Predictions of a model fitted to DFT for known or invented materials (not simulated directly):

Ca diffusion via vacancies in Ca₂Sn₇O₁₆ [R3̄, No. 148] (ion charge: 2, path: the easiest) was studied in ML-HSE06 on a learned potential's paths, where its activation energy for migration equals 1.8 eV.
the Li₂Os₂O₇(010) surface [Ima2, No. 46] was studied in ML-r2SCAN, where its E_vac − EF equals 5.7 eV.
glassy Hf₁₄.₃Ti₁₃Ta₅.₂O₆₇.₅ was studied in ML-r²SCAN+rVV10 (remark: a learned potential made the glass), where its formation energy equals -3.4 eV/atom.
glassy strontium-tellurium-selenium (8 at.% Sr, 56 at.% Te and 36 at.% Se) was studied in ML-r²SCAN+rVV10 (remark: a learned potential made the glass), where its modulus of elasticity equals 19 GPa.
glassy Sr₁₄.₁Y₁₃.₃Si₁₂.₉O₅₉.₈ was studied in ML-HSE06 (remark: a learned potential made the glass), where its estimated electronic band gap taking tail states into account equals 5.1 eV.
Within ML-r2SCAN, Au₅Zn [P4/mmm, No. 123] is found to have a modulus of elasticity in shear of 18 GPa.
Within ML-r²SCAN+rVV10, P4/mbm Hf3Si2(100) on Cmcm YGe3(021) (remark: this method failed a lab check) is found to have an ideal work of separation (W_sep) of 3.0 J/m^2.
Within ML-r²SCAN+rVV10, SrZnBi2 [Pnma] is found to have an estimated VBM–CBM gap of 0.0 eV.
K₂In₃ [I4/mmm, No. 139] was studied in ML-HSE06, where its estimated VBM–CBM gap equals 0.1 eV.
Within ML-r²SCAN+rVV10 with HSE06 band edges, Fm-3m KCl(100) on Fm-3m Li3Sb(100) is found to have a valence band offset ΔEv (positive if lower in Li₃Sb) of -5.8 eV.
Within ML-r²SCAN+rVV10 with HSE06 band edges, Fm-3m PbTe(100) on R-3m RbLuSe2(0001), fit 2 is found to have a valence band offset ΔEv (positive if lower in RbLuSe₂) of -1.1 eV.
Within ML-r²SCAN+rVV10 with HSE06 band edges, CuAu(101) on La-ended La2SiO5(010) (X1 oxyorthosilicate structure) is found to have a barrier height ΦBn of 2.9 eV.